Machine-learning estimates, not calculations

When LiZnP(110)/BP(110) is calculated with estimated r2SCAN+rVV10, the W_sep is 0.99 J m⁻².

When ThSe(100)/CoAl(110) is calculated with estimated r2SCAN+rVV10, the W_sep is 2.59 J m⁻².

We ran estimated r2SCAN+rVV10 on R-3m NaLuS2(0001) on Fm-3m CaO(100) and found that its W_sep is 0.63 J m⁻².

We ran estimated r2SCAN+rVV10 on Nb₃S₄(101̄0)/Ni₃Si(110) and found that its W_sep is 2.64 J m⁻².